ML estimates for known or invented materials

compound; symmetry; case; functional; remark; result
ML ZrNCl/Pd (100) interface; -; -; ML-r²SCAN+rVV10; -; work per unit area to rigidly separate the interface 0.57 J m-2
Zr₃CuPt₂Al₃; P6̄2m; -; ML-DFT-r2SCAN; -; modulus of rigidity (G) 73 GPa
P63/mmc AlTi4N3(0001) on P4/nmm NaMgAs(001); -; -; ML-r²SCAN+rVV10 with HSE06 band edges; this method failed a lab check; Schottky barrier to the conduction band -0.09 eV
TbErAg2Se4; Cmm2; Ti on Tb's site, in the growth that favours it most; ML-r²SCAN with HSE06 band edges; further charges may be stable; formation energy ΔE_f with the Fermi level at the center of the bandgap 1.03 eV
non-crystalline ZrO₂–Ta₂O₅–HfO₂ (47.9 mol% ZrO₂, 19.8 mol% Ta₂O₅, 32.3 mol% HfO₂); -; -; ML-r²SCAN with HSE06's shift; "a learned potential made the glass; this method failed a lab check"; predicted Tauc-plot optical bandgap 4.87 eV
SrAuIn; Pnma; -; ML-DFT-r2SCAN; without LO-TO splitting; top zone-centre optical mode 141 cm⁻¹
amorphous Hf56Ti32Mg12 oxide; -; -; ML-r²SCAN+rVV10; a learned potential made the glass; ρ 7.26 g/cm^3
TiAl (101) bonded to α-cristobalite-type SiO₂ (101); -; -; ML-r²SCAN+rVV10 with HSE06 band edges; -; Schottky barrier to the conduction band 3.28 eV
Sr2PrAlSiO7; P21/c; -; ML-DFT-r2SCAN; -; isotopically pure average lattice thermal conductivity at 300 K (r2SCAN, BTE) 1.98 W/mK
LiBa₂Pd; R3m; -; ML-r²SCAN+rVV10; -; incompressibility 13.5 GPa
Al0.25Ga0.75N/Cd0.0625Zn0.9375O on GaN(0001); -; -; ML-HSE06 + SOC; this method failed a lab check; VBO (Al₀.₂₅Ga₀.₇₅N relative to Cd₀.₀₆₂₅Zn₀.₉₃₇₅O) -0.32 eV
R-3m Bi2Se3(0001) on I-43m Pd16S7(110); -; -; ML-r²SCAN+rVV10; this method failed a lab check; interface separation energy 1.22 J m-2
Li(H₂PO₄)₂·2H₂O; P2₁/c; -; ML-r²SCAN+U+rVV10; without LO-TO splitting; top zone-centre optical mode 3597 cm⁻¹
GeTe₂F₁₂; Pnnm; -; ML-DFT-HSE06; -; optical permittivity ε_opt 2.21
cubic RbI (110) on top of cubic CdS (110); -; -; ML-r²SCAN+rVV10 with HSE06 band edges; -; VBO (RbI relative to CdS) -0.54 eV
non-crystalline Hf₄₇Sb₆Te₄₇ (at.%); -; -; ML-r²SCAN+rVV10; a learned potential made the glass; ρ 9.39 g/cm^3